Approximate values from a learned model for possibly hypothetical materials

## β-AlGaO3/β-Al0.25In0.25Ga1.5O3 heterojunction on a (010) β-Al1.25In0.25Ga0.5O3 substrate
an ML model of a dielectric-dependent hybrid + SOC results
remark: this method failed a lab check
conduction band offset ΔEc (positive if lower in the first layer): -1.2 eV

## KNbO3/CaSn0.25Ti0.75O3 heterojunction on a (001) LaAlO3 substrate
an ML model of a dielectric-dependent hybrid + SOC results
remark: this method failed a lab check
conduction band offset ΔEc (positive if lower in the first layer): 1.2 eV

## β-Al0.75Ga1.25O3/β-In0.5Ga1.5O3 heterojunction on a (−201) β-Al0.5Ga1.5O3 substrate
an ML model of a dielectric-dependent hybrid + SOC results
remark: this method failed a lab check
conduction band offset ΔEc (positive if lower in the first layer): -0.9 eV

## BiScO3/PbSnO3 heterojunction on a (001) SrTiO3 substrate
an ML model of a dielectric-dependent hybrid + SOC results
remark: this method failed a lab check
conduction band offset ΔEc (positive if lower in the first layer): -0.7 eV

## β-Al0.25Ga1.75O3/β-Al0.25In0.5Ga1.25O3 heterojunction on a (010) β-AlIn0.25Ga0.75O3 substrate
an ML model of a dielectric-dependent hybrid + SOC results
remark: this method failed a lab check
conduction band offset ΔEc (positive if lower in the first layer): -0.6 eV

## La0.5Y0.5Al0.75In0.25O3/AgTaO3 on LaGaO3(001)
an ML model of a dielectric-dependent hybrid + SOC results
remark: this method failed a lab check
conduction band offset ΔEc (positive if lower in the first layer): -2.8 eV

## Y0.5Bi0.5ScO3/Sr0.5Ca0.5Zr0.5Ti0.5O3 on LaScO3(001)
an ML model of a dielectric-dependent hybrid + SOC results
remark: this method failed a lab check
conduction band offset ΔEc (positive if lower in the first layer): -0.6 eV

## KTa0.5Sb0.5O3/KTaO3 on CaTiO3(001)
an ML model of a dielectric-dependent hybrid + SOC results
remark: this method failed a lab check
conduction band offset ΔEc (positive if lower in the first layer): -1.4 eV